# A fitted model's guesses for real and hypothetical materials

GaGe₄Mn₄Zr (space group P4/mmm, tetragonal) by ML-r2SCAN -> width of hyperbolic range 0.000 eV
Al₈Pd₅Sc₂Zn₅ (space group Cmcm, orthorhombic) by ML-r2SCAN -> width of hyperbolic range 0.000 eV
In₃Nd₈STe₄ (space group R3̄m, rhombohedral) by ML-r2SCAN+rVV10 -> width of hyperbolic range 0.000 eV
Cl₇La₄ (space group P4̄2m, tetragonal) by ML-r2SCAN+rVV10 -> width of hyperbolic range 0.262 eV